Estimated by a model fitted to DFT

| crystal | theory | remark | work of separation [J/m²] |
|---|---|---|---|
| YCo5 (11-21)/Y5Ge3 (10-10) interface | ML-predicted r²SCAN+rVV10 | - | 3.12 |
| Mg2Sn (111)/La2O2Se (0001) interface | ML-predicted r²SCAN+rVV10 | - | 0.88 |
| Aea2 Si2CN4(100) on P21/c La2SiO5(010) | ML-predicted r²SCAN+rVV10 | - | 1.53 |
| IrGe (101)/MgGeAs2 (110) interface | ML-predicted r²SCAN+rVV10 | this method failed a lab check: work of separation | 1.88 |
| Pt3Sn(111) on Hf-ended HfB2(0001) (aluminium diboride structure) | ML-predicted r²SCAN+rVV10 | this method has passed no lab check, and failed one on pairs that react | 5.07 |
| VH2 (110)/MgI2 (0001) interface | ML-predicted r²SCAN+rVV10 | this method failed a lab check: work of separation | 0.32 |
| Nb3B4 (001)/LaZn (110) interface | ML-predicted r²SCAN+rVV10 | - | 3.25 |
| CdTe (110)/rhombohedral LaAlO3 (11-20) interface | ML-predicted r²SCAN+rVV10 | - | 0.47 |
| P-6m2 MoP(10-10) on P63/mmc BaAgP(10-10) | ML-predicted r²SCAN+rVV10 | this method failed a lab check: work of separation | 1.1 |
| As (0001)/RuSb2 (110) interface | ML-predicted r²SCAN+rVV10 | this method failed a lab check: work of separation | 0.44 |
| P-3m1 Zr5Te6(10-10) on R-3m CuInO2(01-12) | ML-predicted r²SCAN+rVV10 | this method failed a lab check: work of separation | 0.94 |
| P4132 Ta3Al2C(110) on P4132 Mo3Al2C(110) | ML-predicted r²SCAN+rVV10 | - | 5.82 |
| NaBr (100)/CdTe (100) interface | ML-predicted r²SCAN+rVV10 | - | 0.22 |
| P63/mmc Ti(10-11) on Cmcm TiSi2(021) | ML-predicted r²SCAN+rVV10 | - | 4.11 |
| Ni(111) on Sr-ended SrVO3(001) (cubic perovskite structure) | ML-predicted r²SCAN+rVV10 | this method has passed no lab check, and failed one on pairs that react | 1.31 |
| Ir (111)/CoSi (111) interface | ML-predicted r²SCAN+rVV10 | - | 4.41 |
| KPrS2 (0001)/Sb2Te3 (0001) interface | ML-predicted r²SCAN+rVV10 | - | 0.31 |
| Fe (100)/ZnGa2O4 (110) interface | ML-predicted r²SCAN+rVV10 | this method failed a lab check: work of separation | 1.8 |
| P4/mmm TaRu(111) on P63mc GaN(11-20) | ML-predicted r²SCAN+rVV10 | this method failed a lab check: work of separation | 3.67 |
| LaPd3 (111)/Ni3Sn4 (100) interface | ML-predicted r²SCAN+rVV10 | - | 2.7 |
| Ti(0001) on MoC(10−11) (tungsten carbide structure) | ML-predicted r²SCAN+rVV10 | this method has passed no lab check, and failed one on pairs that react | 4.94 |
| PdAs2 (110)/LaYO3 (100) interface | ML-predicted r²SCAN+rVV10 | this method failed a lab check: work of separation | 1.11 |
| V3Ge (110)/Ag2MoO4 (110) interface | ML-predicted r²SCAN+rVV10 | this method failed a lab check: work of separation | 3.63 |
| Pnma IrGe(001) on Pm-3m VRh3(110) | ML-predicted r²SCAN+rVV10 | - | 3.89 |